ML estimates for known or invented materials

[ML-DFT (r2SCAN)] Ba3 Ir4 Mg7(40-1) surface [#12]: surface energy = 0.71 J/m²
[ML-DFT (r2SCAN)] B2 Rh1 Ru11 Sc2 Si2(100) surface [#25]: surface energy = 2.46 J/m²
[ML-DFT (r2SCAN)] PrPd4Te2 [P42/mnm], (110) surface: surface energy = 0.80 J/m²
[ML-DFT (r2SCAN)] Pd5 Se8(211) surface [#216]: surface energy = 0.52 J/m²
[ML-r2SCAN+rVV10] Cs3 Sb8 Sc1(102) surface [#14]: surface energy = 0.27 J/m²
[ML-DFT (r2SCAN)] Ba3TiSb4O15 [Pc], (100) surface: surface energy = 1.08 J/m²
[ML-DFT (r2SCAN)] ZrPo [Fm-3m], (311) surface: surface energy = 0.27 J/m²
[ML-DFT (r2SCAN)] Li2 S3 Se1 Sn1 Zn1(11-2) surface [#8]: surface energy = 0.52 J/m²
[ML-r2SCAN+rVV10] Hf1 Pd2(112) surface [#71]: surface energy = 2.04 J/m²
[ML-r2SCAN+rVV10] Pt2CuAl [I4/mmm], (101) surface: surface energy = 2.36 J/m²
[ML-DFT (PBEsol)] Be3 Co4 Cr3 Cu2 Fe3 Si3(010) surface [#28]: surface energy = 2.64 J/m²
[ML-DFT (r2SCAN)] Au2 In1 Th1(110) surface [#225]: surface energy = 1.09 J/m²